# Neural-network predictions for possibly hypothetical materials (not simulated directly)

Calculations on Ge18Si23Te59 glass with ML-r2SCAN+rVV10 (remark: a learned potential made the glass) yield a gravimetric density of 4.68 g/cm^3.